tetragonal InGaSb2(112) [zincblende (110)]/trigonal SiO2(10-10) by ML-r2SCAN+rVV10 (remark: this method failed a lab check) -> ideal work of separation (W_sep) 1.40 J/m²
Fm-3m HgF2(100) on I-42d CuInSe2(110) by ML-r2SCAN+rVV10 (remark: this method failed a lab check) -> ideal work of separation (W_sep) 1.49 J/m²
orthorhombic Ca3VN3(001)/cubic Ge(111) by ML-r2SCAN+rVV10 (remark: this method failed a lab check) -> ideal work of separation (W_sep) 1.74 J/m²
fcc Cu(111)/trigonal SrGeTeO6(0001) by ML-r2SCAN+rVV10 (remark: this method failed a lab check) -> ideal work of separation (W_sep) 0.35 J/m²
face-centered cubic Al(110)/cubic Y3Al5O12(110) by ML-r2SCAN+rVV10 (remark: this method failed a lab check) -> ideal work of separation (W_sep) 1.89 J/m²
Fm-3m Ag(111) on Fm-3m LuN(100) by ML-r2SCAN+rVV10 (remark: this method failed a lab check) -> ideal work of separation (W_sep) 1.18 J/m²
monoclinic Ni3Sn4(001)/hexagonal Pr(0001) by ML-r2SCAN+rVV10 (remark: this method failed a lab check) -> ideal work of separation (W_sep) 2.53 J/m²
body-centered cubic Mo(110)/tetragonal PaAs2(001) by ML-r2SCAN+rVV10 (remark: this method failed a lab check) -> ideal work of separation (W_sep) 3.29 J/m²